Properties predicted by machine learning for possibly hypothetical materials (not first-principles results).

We ran ML-DFT-r2SCAN on the a-Al$_{2}$O$_{3}$–crystalline Ta$_{3}$W interface, with 4.5 O/nm² at the interface (remark: a learned potential made the glass) and found that its ideal work of separation with unrelaxed surfaces is 2.28 J/m².
When Ir and Si on each other's sites in Y2Ir3Si5 [Ibam] (charge: 0) is calculated with ML-DFT-r2SCAN, the formation energy of a close antisite pair is 1.62 eV.